* glassy Sb0.44Si0.21S0.2Se0.15: an ML model of a learned potential density (d) 4.21 g/cc
* glassy Si0.46Al0.45Sc0.09Ox: an ML model of a learned potential density (d) 2.58 g/cc
* glassy Ga0.48Si0.46Ti0.06Ox: an ML model of a learned potential density (d) 3.06 g/cc
* glassy silicon yttrium oxynitride (Si0.88Y0.12O1.637N0.202): an ML model of a learned potential density (d) 2.64 g/cc